Task: estimate the ML-DFT (r2SCAN) result for a neutral O vacancy in BaCO3 (P-1) (O-rich).
Answer: formation enthalpy 4.56 eV

Task: estimate the ML-DFT (r2SCAN) result for the interface between ZrAs and AlSb(001).
Answer: interface energy E_int 0.88 J m-2